Crystal  Space group  Theory  Zone-center wavenumber ν<sub>LO</sub> of the highest longitudinal mode [cm-1]
Al5 As3 Hg3 S12  No. 15  ML-r2SCAN+rVV10  521
Ca1 Cl4 O1 Ru1  No. 57  ML-DFT-r2SCAN  823
Cd1 O1 Sb1 Y1  No. 129  ML-DFT-r2SCAN  511
Cd1 Te4 Zn3  No. 121  ML-r2SCAN+rVV10  199
Ag2YF5  Immm  ML-DFT-r2SCAN  493
Ag2GeTeS2  Cmc21  ML-r2SCAN+rVV10  403
Cd3SiO5  P63mc  ML-DFT-r2SCAN  1009
Mn1 S4 Sn2  No. 12  ML-DFT-r2SCAN  318
Mg1 Mn1 O7 P2  No. 5  ML-r2SCAN+U  1238
F2 Fe2 Mg1 O8 Se2  No. 2  ML-r2SCAN+U  952
Ag5 Al3 K2 S5 Te3  No. 2  ML-r2SCAN+rVV10  474
Cu3 O4 Zr1  No. 12  ML-r2SCAN+rVV10  736
SrHgF4  I4/mcm  ML-DFT-r2SCAN  427
Mn2 O12 Si4 Ti1  No. 2  ML-r2SCAN+U  1185
ErTeO4H  C2/c  ML-DFT-r2SCAN  3778
Lu2 Se4 Zn1  No. 5  ML-r2SCAN+rVV10  245
Li1 O3 Sc1 Se1  No. 4  ML-DFT-r2SCAN  806
Ba1 Cu2 O3  No. 65  ML-DFT-r2SCAN  625
Al1 Ba1 Se2  No. 115  ML-r2SCAN+rVV10  384
Co1 La1 O6 Sr1 W1  No. 4  ML-r2SCAN+U  785
H2 K1 O8 Sb2 Sc1  No. 15  ML-DFT-r2SCAN  3643
F9 Mg1 Mn2 Sb1  No. 15  ML-r2SCAN+U  563
In7 Te10  No. 155  ML-DFT-r2SCAN  194
Cl3 H4 I1 O4 Pb4  No. 194  ML-DFT-r2SCAN  3630
Am1 Cl2 H1 I2 La1  No. 1  ML-r2SCAN+rVV10  1016
AgScSi2O6  C2/c  ML-DFT-r2SCAN  1125
Ag1 F6 Mn1  No. 190  ML-r2SCAN+rVV10  692
Hg1 S4 Sc2  No. 227  ML-DFT-r2SCAN  372
CsMgAsF8  P42/mmc  ML-DFT-r2SCAN  745
Ag1 F4 Ra1  No. 140  ML-DFT-r2SCAN  475
Fe1 K1 O6 Pt2  No. 65  ML-r2SCAN+U  721
Ge1 H2 O8 P2  No. 14  ML-r2SCAN+rVV10  3405